Estimates for ideal, clean interfaces

* hexagonal NiSb(0001)/tetragonal LaSF(001): ML-estimated r2SCAN+rVV10 (remark: this method failed a lab check: work of separation) work of separation 1.73 J/m²